Properties predicted by machine learning for real and hypothetical materials (not simulated directly).

Task: estimate the ML-r2SCAN result for Ce3AsS3 in P213.
Answer: average electron effective mass 6.8 m0

Task: estimate the ML-r2SCAN+U result for Sr3EuTl4RuO12 in C2.
Answer: average electron effective mass 0.78 m0